Surrogate-model predictions for possibly hypothetical materials

With ML-DFT-r2SCAN, we obtain for SrZnO2 in Cmcm a mean polar LO phonon energy of 54.7 meV.